Estimates, from a fitted model

Columns: ML-estimated direct gap E_g^d [electron volts]; ML-estimated bulk modulus [GPa]; ML-estimated band gap [electron volts]; ML-estimated enthalpy of formation [eV per atom]; ML-estimated high-frequency dielectric constant
Mn(SO3)2 5.02 32 5.14 -1.63 2.72
La1.05Bi0.95S3 1.33 60 0.98 -1.42 10.6
SeS<sub>3</sub> 2.64 11 2.26 0.00 5.5
ordered Na<sub>0.5</sub>Li<sub>0.5</sub>BrH<sub>5</sub>O 5.86 15 5.78 -0.76 2.58
Cu<sub>1.66</sub>Ag<sub>0.3</sub>S 1.38 77 1.60 -0.24 9.3
ErYbO<sub>3</sub> 3.42 160 4.51 -3.87 3.75
V<sub>3</sub>N<sub>5</sub> 1.12 190 0.63 -0.70 13.5
Sm<sub>0.46</sub>Sb<sub>1.54</sub>S<sub>3</sub> 1.55 39 1.26 -0.75 10.6